Q: What does ML-DFT-r2SCAN give for LuWO4Cl (space group P-1)?
A: The E is 74 GPa.